Machine-learning estimates, not calculations

Calculations on As on O's site next to Ga on Hf's site in HfZrO4 (Pc) (an ordered alloy) with ML-estimated HSE (remark: shallow levels aren't counted) yield a (0/-2) CTL above the VBM of 2.84 eV.

With ML-HSE, we obtain for a defect pair of Nb substituting for Al and Zr substituting for Al in theta-aluminum oxide an E_bind (positive means attraction) for (Nb_Al–Zr_Al)⁻¹ from Nb_Al⁰ + Zr_Al⁻¹ of 1.09 eV.

Calculations on a defect pair of Sn substituting for Si and Y substituting for Si in beta-silicon nitride with surrogate HSE (remark: shallow levels aren't counted) yield a (+1/0) CTL above the VBM of 0.28 eV.

With ML-estimated HSE, we obtain for interstitial Pd diffusion in diamond-cubic germanium (Fd3̄m) (q=+1) a migration barrier of 0.17 eV.

Calculations on a defect pair of F at an interstitial site and Fe at an interstitial site in diamond cubic silicon (Fd3̄m) with ML-predicted HSE (remark: shallow levels aren't counted) yield a (+1/0) CTL above the VBM of 0.33 eV.

Calculations on a defect pair of Nb substituting for Hf and W substituting for Hf in polar orthorhombic hafnia (Pca2₁) with ML-estimated HSE (remark: shallow levels aren't counted) yield a (-5/-6) CTL above the VBM of 6.01 eV.

With surrogate HSE, we obtain for a defect pair of As substituting for W and Si substituting for Se in 2H-tungsten diselenide an E_bind (positive means attraction) for Fermi level at the conduction band minimum of -0.53 eV.

Calculations on Be on Ga's site next to Y on Ga's site in zinc-blende GaAs (F-43m) with estimated HSE yield an E_bind (positive means attraction) for (Be_Ga–Y_Ga)⁻¹ from Be_Ga⁻¹ + Y_Ga⁰ of 0.13 eV.